A fitted model's guesses (not first-principles results):

When orthorhombic Li11NaCs3Sb5 in Pnma, No. 62 is calculated with ML-r²SCAN+rVV10, the hole effective mass is 0.65 mₑ.
When monoclinic HfAt4 in C2/c, No. 15 is calculated with ML-HSE06, the predicted band gap is 2.12 eV.
When a vanadium(110) (Im-3m)/thulium oxysulfide (0001) (P-3m1) stack is calculated with ML-r²SCAN+rVV10 (remark: this method failed a lab check), the ideal work of separation is 2.08 J m-2.
When monoclinic CaSrO2 in C2/m, No. 12 is calculated with ML-r2SCAN (remark: without LO-TO splitting), the ω_max(Γ) is 458 cm-1.
When a FeNi3(110) (Pm-3m)/NbAu2(11-20) (P6/mmm) stack is calculated with ML-r²SCAN+rVV10 (remark: this method failed a lab check), the ideal work of separation is 4.10 J m-2.
When a (10-10) slab of hexagonal Hf3SiN2 in P63/mmc, No. 194 is calculated with ML-r2SCAN, the work function φ is 2.98 eV.
When a (10-11) slab of hexagonal GaFeSe3 in P61, No. 169 is calculated with ML-r2SCAN, the surface formation energy is 0.35 J m-2.
We ran ML-r²SCAN+rVV10 with HSE06 band edges on antisite Li on the vanadium sublattice (Li_V) in tetragonal VCuLi2Se4 in P-42m, No. 111 (remark: further charges may be stable) and found that its acceptor level (0/-1) above Ev is 0.90 eV.
When amorphous Zr52La48 oxynitride with 39% N is calculated with ML-r²SCAN+rVV10 (remark: a learned potential made the glass), the E_form is -2.86 eV atom⁻¹.
When a C substitutional on O (C_O) in monoclinic molybdic oxide in Cm, No. 8 is calculated with ML-r²SCAN with HSE06 band edges (remark: further charges may be stable), the donor level (+1/0) above Ev is 2.89 eV.
We ran ML-r²SCAN with HSE06 band edges on a P substitutional on Cr (P_Cr) in rhombohedral CrIn3S6 in R3, No. 146 (in the growth that favours it most) (remark: further charges may be stable) and found that its formation energy (EF = Eg/2) is 0.74 eV.
When a (22-1) slab of monoclinic Sc16Cd7HgI32 in C2/m, No. 12 is calculated with ML-r2SCAN, the surface formation energy is 0.13 J m-2.
When MgPt4Cu in Cmmm is calculated with ML-PBEsol, the heat of formation is -0.39 eV atom⁻¹.
When a-SiO2/a-HfO2 (oxide layer: 75% Bi + 25% Po) is calculated with ML-r2SCAN (remark: a learned potential made the glass; this method failed a lab check; the HfO2 is largely crystalline), the Vt shift is -0.804 V.
We ran ML-r2SCAN on cubic Pd2Zr4N in Fd-3m, No. 227 and found that its electrical resistivity at 300 K is 163 micro-ohm cm.
When a hafnium diboride/InAlP2(001) Schottky junction is calculated with ML-r2SCAN, the energy per unit interface area is 1.52 J m-2.
When monoclinic Ta3Pa3LiNaO16 in P21/c, No. 14 is calculated with ML-r²SCAN, quasi-harmonic to first order, the r2SCAN-calculated average linear thermal expansivity at T = 300 K is 8.3 ppm/K.
When monoclinic Zn3Pd4Sc2 in C2/m, No. 12 is calculated with ML-r2SCAN, the heat of formation is -0.70 eV atom⁻¹.
We ran ML-r²SCAN+rVV10 on Pnma BiCuS2(001) on I-4 Cu2ZnGeTe4(100) (remark: this method failed a lab check) and found that its ideal work of separation is 0.41 J m-2.
We ran ML-r2SCAN on Rb5Ge5Ru6O21 in P-3 and found that its bulk elastic modulus is 67 GPa.
When BL HfNBr is calculated with ML-r²SCAN+rVV10 (remark: this method failed a lab check), the W_sep is 0.254 J m-2.
We ran ML-r2SCAN on a (010) slab of orthorhombic MgZn2O3 in Pba2, No. 32 (from the bulk band edges) and found that its valence band maximum below the vacuum level is 6.43 eV.
When CoFeCrO4 in P4122 is calculated with ML-r²SCAN+U (remark: without LO-TO splitting), the ω_max(Γ) is 682 cm-1.
When trigonal Al6AuMg2 in P-3m1, No. 164 is calculated with ML-r2SCAN, the predicted band gap is 0.00 eV.
When Hf15.4Al9.8Zr9.8O65 glass is calculated with ML-r²SCAN+rVV10 (remark: a learned potential made the glass), the mass density (ρ) is 6.91 g/cm3.
We ran ML-HSE06+SOC on the Si0.09375Ge0.90625/Al0.125Ga0.875As heterojunction (substrate: Ge(110)) (remark: this method failed a lab check) and found that its ΔEv (Si0.09375Ge0.90625 relative to Al0.125Ga0.875As) is 0.62 eV.
When a (011) slab of orthorhombic Ba3Po2Cl4 in Pnnm, No. 58 is calculated with ML-r²SCAN+rVV10, the surface formation energy is 0.39 J m-2.
When AgMg(110) on KBr(001) (rock salt structure) is calculated with ML-r²SCAN+rVV10 (remark: this method failed a lab check), the ideal work of separation is 0.30 J m-2.
We ran ML-r²SCAN with HSE06's shift on Si19Al15.6K2.6O62.8 glass (remark: a learned potential made the glass; this method failed a lab check) and found that its predicted Tauc optical gap is 6.37 eV.
We ran ML-r2SCAN on WMnCoPt in Pmmm and found that its predicted band gap is 0.00 eV.
When BL FeCl2 is calculated with ML-r²SCAN+rVV10 (remark: this method failed a lab check), the W_sep is 0.207 J m-2.
We ran ML-r2SCAN on a dilute Ge solute in Ta in Im-3m and found that its E_sol relative to the pure solute element is -0.56 eV.